About these data: all values are estimated by a machine-learned model of the named method and are neither calculated nor measured. Some random noise has been added.

In the case of rutile-type MgF2 (110) coated with NiAl (110), with an amount of O equivalent to 1/4 ML at the boundary (remark: not checked against measurements), the relaxed work of separation (impurity left on the energetically preferred surface) from surrogate DFT (r2SCAN) is 0.6 J m⁻².
For the E_bind (neutral pair from neutral constituents, > 0 is attractive) of Ba on Si's site next to Ru on Si's site in zinc-blende SiGe (F-43m, an ordered alloy), surrogate hybrid DFT (HSE06) yields 0.7 eV.
If surrogate DFT (r2SCAN) is used for an interface between Gd (hcp) and Si (100) containing Bi substituting for Si (remark: an idealized interface), the resulting solute segregation energy (energy with the dopant at its preferred interface site less that with it in the semiconductor) is -2.14 eV.
System: 1L WS2 containing an added Zn atom on top of the layer and an added B atom on top of the layer as nearest neighbours; functional: surrogate hybrid DFT (HSE06); neutral binding energy (referenced to the two isolated neutral defects, positive if pairing is favoured): 1.5 eV.
For reference, the surrogate DFT (r2SCAN) bulk-to-interface segregation energy for interstitial Na at the Si (100) face beneath a layer of Ta2Ni (remark: an idealized interface) is -1.1 eV.
If you need the interface segregation energy (referenced to the dopant inside the semiconductor, negative if the best interface site attracts it) for an extra Mo atom between lattice sites at the interface between LaCu2 and Si (111) (remark: an idealized interface), surrogate DFT (r2SCAN) gives -2.0 eV.
If surrogate hybrid DFT (HSE06) is used for chromium incorporated on the magnesium sublattice complexed with a niobium interstitial in B1 magnesium oxide, the resulting binding energy (positive if they attract) (between neutral defects) is 5.3 eV.
The short answer is that the surrogate DFT (r2SCAN) interface segregation energy for an interstitial Na atom located at the Si (100)/Ga boundary (remark: an idealized interface) is -2.2 eV.
Surrogate hybrid DFT (HSE06) total complex binding energy (summed formation energies of the neutral constituents minus that of the neutral cluster) for a single Se2Sb2V defect in α-Ge: 7.6 eV.
Question: For Sn (100)/CuAl2-type Mo2B (101) with 5.8e14 atoms/cm² of Mn between film and substrate (remark: not checked against measurements), what is the relaxed separation energy per unit area in surrogate DFT (r2SCAN)? Answer: 2.68 J m⁻².
With surrogate hybrid DFT (HSE06), the vacancy-dopant cluster binding energy (amount by which the neutral cluster lies below all its isolated neutral parts) for a single SNV defect in Si-I is 5.1 eV.
At the surrogate DFT (r2SCAN) level, the best-site segregation energy for Hf at an interstitial site at the interface of Si (110) with an overlayer of CoSi (FeSi type) (remark: an idealized interface) is -3.4 eV.
Turning to the Ti interstitial at an interface site in the CaGe2 (CaSi2 type)/Si (111) stack (remark: an idealized interface), the surrogate DFT (r2SCAN) best-site segregation energy (interface minus semiconductor interior) amounts to -0.5 eV.
The surrogate r2SCAN+rVV10 value of the work of separation for Rh (111) on TiO2 (101) (rutile type) with Cl at an areal density of 3.0 nm^-2 where the two meet (remark: this method failed a lab check: a work of adhesion's change between two substrates) is about 0.5 J m⁻².
In surrogate DFT (r2SCAN), the best-site segregation energy (interface minus semiconductor interior) associated with interstitial W at the plane of contact between amorphous AlO1.29N0.14 and Si (100) (remark: an idealized interface; a learned potential made the glass) is -0.06 eV.
